Estimates for ideal, clean interfaces

NdSF (001) [P4/nmm]/Ca₂SnO₄ (010) [Pbam] junction
functional: estimated r2SCAN+rVV10
work per unit area to separate the interface into two free surfaces: 1.04 J/m2

Pnnm NiSb2(010) on P4mm BaTiO3(100)
functional: estimated r2SCAN+rVV10
remark: this method failed a lab check: work of separation
work per unit area to separate the interface into two free surfaces: 0.68 J/m2

Au (100) [Fm3̄m]/Zr₅Al₃C (101̄1) [P6₃/mcm] junction
functional: estimated r2SCAN+rVV10
work per unit area to separate the interface into two free surfaces: 3.5 J/m2

TlBiS₂ (0001) [R3̄m]/K₂S (110) [Fm3̄m] junction
functional: estimated r2SCAN+rVV10
work per unit area to separate the interface into two free surfaces: 0.4 J/m2

NbSb₂ (001) [C2/m]/Sr₂SnS₄ (100) [Ama2] junction
functional: estimated r2SCAN+rVV10
remark: this method failed a lab check: work of separation
work per unit area to separate the interface into two free surfaces: 1.58 J/m2

FeAl₃Si₂ (110) [Pbcn]/TlBiTe₂ (011̄2) [R3̄m] junction
functional: estimated r2SCAN+rVV10
remark: this method failed a lab check: work of separation
work per unit area to separate the interface into two free surfaces: 0.98 J/m2

Sb (0001) [R3̄m]/CoGe (100) [C2/m] junction
functional: estimated r2SCAN+rVV10
work per unit area to separate the interface into two free surfaces: 1.12 J/m2

I-42d CuAlSe2(101) on P21/c HfO2(10-1)
functional: estimated r2SCAN+rVV10
work per unit area to separate the interface into two free surfaces: 1.23 J/m2

Mg (101̄1) [P6₃/mmc]/YAg (111) [Pm3̄m] junction
functional: estimated r2SCAN+rVV10
work per unit area to separate the interface into two free surfaces: 1.77 J/m2

LaOCl (001) [P4/nmm]/NdB₃O₆ (101̄) [C2/c] junction
functional: estimated r2SCAN+rVV10
work per unit area to separate the interface into two free surfaces: 0.39 J/m2

F-43m ZnS(110) on P4/nmm NdSF(001)
functional: estimated r2SCAN+rVV10
work per unit area to separate the interface into two free surfaces: 0.4 J/m2

Ba (110)/Hf-terminated SrHfO₃ (101) (orthorhombic perovskite type) stack
functional: estimated r2SCAN+rVV10
remark: this method failed a lab check: a work of adhesion's change between two substrates
reversible work per unit area to separate the interface into two free surfaces: 1.42 J/m2

TaN (112̄0) [P6̄m2]/Ta₅Ge₃ (101) [I4/mcm] junction
functional: estimated r2SCAN+rVV10
work per unit area to separate the interface into two free surfaces: 4.56 J/m2

Pm-3m Sc3InN(100) on I4/mmm Ca4As2O(001)
functional: estimated r2SCAN+rVV10
remark: this method failed a lab check: work of separation
work per unit area to separate the interface into two free surfaces: 1.58 J/m2

Co₂FeAl (100) [Fm3̄m]/Cu₂CdSnTe₄ (001) [I4̄2m] junction
functional: estimated r2SCAN+rVV10
remark: this method failed a lab check: work of separation
work per unit area to separate the interface into two free surfaces: 2.31 J/m2

Cmcm BaPd(010) on Fm-3m PrH2(110)
functional: estimated r2SCAN+rVV10
work per unit area to separate the interface into two free surfaces: 0.76 J/m2

Pd₂B (010) [Pnnm]/CuScS₂ (112̄0) [P3m1] junction
functional: estimated r2SCAN+rVV10
remark: this method failed a lab check: work of separation
work per unit area to separate the interface into two free surfaces: 1.4 J/m2

NdSe (100) [Fm3̄m]/Ti₂N (110) [P4₂/mnm] junction
functional: estimated r2SCAN+rVV10
work per unit area to separate the interface into two free surfaces: 2.09 J/m2

CuSe₂ (010) [Pnnm]/BaAg₅ (112̄1) [P6/mmm] junction
functional: estimated r2SCAN+rVV10
work per unit area to separate the interface into two free surfaces: 1.57 J/m2

ZnTe (110) [F4̄3m]/GaP (110) [F4̄3m] junction
functional: estimated r2SCAN+rVV10
work per unit area to separate the interface into two free surfaces: 0.47 J/m2

Fm-3m Ac(111) on P213 CoSi(111)
functional: estimated r2SCAN+rVV10
work per unit area to separate the interface into two free surfaces: 2.94 J/m2

Pm-3m YbIn(100) on Fd-3m LaNi2(111)
functional: estimated r2SCAN+rVV10
work per unit area to separate the interface into two free surfaces: 2.37 J/m2

Y₃Ge₄ (001) [Cmcm]/NiS (112̄0) [R3m] junction
functional: estimated r2SCAN+rVV10
work per unit area to separate the interface into two free surfaces: 2.07 J/m2

Sc₅Ge₃ (0001) [P6₃/mcm]/Ta (100) [Im3̄m] junction
functional: estimated r2SCAN+rVV10
work per unit area to separate the interface into two free surfaces: 2.92 J/m2

Zn (0001) [P6₃/mmc]/Si₂N₂O (110) [Cmc2₁] junction
functional: estimated r2SCAN+rVV10
remark: this method failed a lab check: work of separation
work per unit area to separate the interface into two free surfaces: 1.25 J/m2

AgMg (110)/OsB₂ (110) (ruthenium diboride type) stack
functional: estimated r2SCAN+rVV10
remark: this method has passed no lab check, and failed one on pairs that react
reversible work per unit area to separate the interface into two free surfaces: 2.72 J/m2

TiRu (111) [Pm3̄m]/BaCu₂O₂ (100) [I4₁/amd] junction
functional: estimated r2SCAN+rVV10
remark: this method failed a lab check: work of separation
work per unit area to separate the interface into two free surfaces: 2.8 J/m2

AgSbF₆ (100) [Ia3̄]/Li₂ZrF₆ (101̄0) [P3̄1m] junction
functional: estimated r2SCAN+rVV10
work per unit area to separate the interface into two free surfaces: 0.45 J/m2

P63/mmc CuS(0001) on Fm-3m SnTe(100)
functional: estimated r2SCAN+rVV10
remark: this method failed a lab check: work of separation
work per unit area to separate the interface into two free surfaces: 0.89 J/m2

PtSi (011) [Pnma]/Mn₃Ga (001) [I4/mmm] junction
functional: estimated r2SCAN+rVV10
work per unit area to separate the interface into two free surfaces: 3.02 J/m2

BaTe₂ (112) [I4/mcm]/ScAlN₂ (110) [Pmc2₁] [wurtzite (10-10)] junction
functional: estimated r2SCAN+rVV10
work per unit area to separate the interface into two free surfaces: 1.11 J/m2

Ir₂P (111) [Fm3̄m]/Li₂S (110) [Fm3̄m] junction
functional: estimated r2SCAN+rVV10
remark: this method failed a lab check: work of separation
work per unit area to separate the interface into two free surfaces: 1.18 J/m2